Surrogate-model predictions for known or invented materials (not calculations)

compound  space group  functional  bulk modulus K [GPa]
monoclinic Cs2Li2NpS4  C2/m  ML-r2SCAN+rVV10  33.6
Mg4CoSn  Immm  ML-r²SCAN  47.7
Ba2In2GaGeAs2  Pmm2  ML-r2SCAN+rVV10  45.4
Mo4RhZn3  Pmm2  ML-r²SCAN  206